Machine-learning estimates, not calculations

MgAl2O4 (110) (Fd-3m)/CaZrO3 (001) (Pnma) interface
functional: ML-predicted r2SCAN+rVV10
work of separation W_sep: 2.51 J/m2

Bi (0001) bonded to diamond-type C (001)
functional: ML-predicted r2SCAN+rVV10
remark: this method failed its lab check
work of separation W_sep: 0.69 J/m2

BaPd (010) (Cmcm)/GaSe (0001) (P6_3/mmc) interface
functional: ML-predicted r2SCAN+rVV10
remark: this method failed a lab check: work of separation
work of separation W_sep: 0.61 J/m2

Cr5B3 (112) (I4/mcm)/KSmS2 (10-14) (R-3m) interface
functional: ML-predicted r2SCAN+rVV10
remark: this method failed a lab check: work of separation
work of separation W_sep: 1.72 J/m2

BiO2 (100) (C2/c)/FeP2 (010) (Pnnm) interface
functional: ML-predicted r2SCAN+rVV10
work of separation W_sep: 3.1 J/m2

AgGaTe2 (103) (I-42d)/WS2 (0001) (P6_3/mmc) interface
functional: ML-predicted r2SCAN+rVV10
work of separation W_sep: 0.21 J/m2

P42/mnm MoO2(001) on I-43d Cu15Si4(100)
functional: ML-predicted r2SCAN+rVV10
work of separation W_sep: 2 J/m2

Zr5Te6 (11-20) (P-3m1)/Ge4As2Te7 (0001) (R-3m) interface
functional: ML-predicted r2SCAN+rVV10
remark: this method failed a lab check: work of separation
work of separation W_sep: 0.85 J/m2

TmMg (100) (Pm-3m)/Cs2PbCl6 (100) (Fm-3m) interface
functional: ML-predicted r2SCAN+rVV10
remark: this method failed a lab check: work of separation
work of separation W_sep: 1.61 J/m2

BaMg2P2 (0001) (P-3m1)/MgTe (10-10) (P6_3mc) interface
functional: ML-predicted r2SCAN+rVV10
work of separation W_sep: 0.91 J/m2

Co (0001) (P6_3/mmc)/TiSi2 (010) (Cmcm) interface
functional: ML-predicted r2SCAN+rVV10
work of separation W_sep: 4.52 J/m2

TiAl (101) bonded to WB (110)
functional: ML-predicted r2SCAN+rVV10
remark: this method has passed no lab check, and failed one on pairs that react
work of separation W_sep: 3.81 J/m2

P-62m TaN(10-10) on Fm-3m Co(111)
functional: ML-predicted r2SCAN+rVV10
work of separation W_sep: 3.85 J/m2

Pnma ZrPtGe(100) on Fm-3m KBr(110)
functional: ML-predicted r2SCAN+rVV10
remark: this method failed a lab check: work of separation
work of separation W_sep: 0.71 J/m2

Lu (10-10) (P6_3/mmc)/HfSiS (001) (P4/nmm) interface
functional: ML-predicted r2SCAN+rVV10
work of separation W_sep: 1.92 J/m2

LaSe (100) (Fm-3m)/Li3P (0001) (P6_3/mmc) interface
functional: ML-predicted r2SCAN+rVV10
remark: this method failed a lab check: work of separation
work of separation W_sep: 0.53 J/m2

NiSb (0001) (P6_3/mmc)/HfB12 (111) (Fm-3m) interface
functional: ML-predicted r2SCAN+rVV10
work of separation W_sep: 3.92 J/m2

WSe2 (0001) (P6_3/mmc)/BaBiO3 (111) (C2/m) interface
functional: ML-predicted r2SCAN+rVV10
work of separation W_sep: 0.32 J/m2

SrO (100) (Fm-3m)/MgSc2S4 (100) (Fd-3m) interface
functional: ML-predicted r2SCAN+rVV10
work of separation W_sep: 0.81 J/m2

Fm-3m HoTe(100) on P6/mmm TiB2(10-12)
functional: ML-predicted r2SCAN+rVV10
work of separation W_sep: 2.23 J/m2

Be (0001) bonded to AlF3 (11−20)
functional: ML-predicted r2SCAN+rVV10
remark: this method failed a lab check: a work of adhesion's change between two substrates
work of separation W_sep: 0.18 J/m2

Be (0001) bonded to BiOCl (001)
functional: ML-predicted r2SCAN+rVV10
remark: this method failed a lab check: a work of adhesion's change between two substrates
work of separation W_sep: 0.21 J/m2

Pbcn CaNb2O6(010) on Fm-3m Na2Te(110)
functional: ML-predicted r2SCAN+rVV10
work of separation W_sep: 0.75 J/m2

Zn (0001) (P6_3/mmc)/ScNi2 (111) (Fd-3m) interface
functional: ML-predicted r2SCAN+rVV10
work of separation W_sep: 3.02 J/m2

CaTi2O4 (001) (Cmcm)/RhSi (100) (P2_13) interface
functional: ML-predicted r2SCAN+rVV10
work of separation W_sep: 1.83 J/m2

K2PtCl6 (111) (Fm-3m)/Rb2PtCl6 (111) (Fm-3m) interface
functional: ML-predicted r2SCAN+rVV10
work of separation W_sep: 0.34 J/m2

Pnma MoO3(100) on Fd-3m MgIn2S4(100)
functional: ML-predicted r2SCAN+rVV10
work of separation W_sep: 0.17 J/m2

Al (110) (Fm-3m)/TaO2 (110) (P4_2/mnm) interface
functional: ML-predicted r2SCAN+rVV10
work of separation W_sep: 1.58 J/m2

Bi (0001) bonded to Sr-terminated SrVO3 (001)
functional: ML-predicted r2SCAN+rVV10
remark: this method has passed no lab check, and failed one on pairs that react
work of separation W_sep: 0.56 J/m2

BeS (110) (F-43m)/GeTe (11-20) (R3m) interface
functional: ML-predicted r2SCAN+rVV10
work of separation W_sep: 0.3 J/m2

Pnma TiSi(001) on I-42d CdGeAs2(110)
functional: ML-predicted r2SCAN+rVV10
remark: this method failed a lab check: work of separation
work of separation W_sep: 1.58 J/m2

Re (0001) bonded to Al2SiO5 (101)
functional: ML-predicted r2SCAN+rVV10
remark: this method failed a lab check: a work of adhesion's change between two substrates
work of separation W_sep: 1.05 J/m2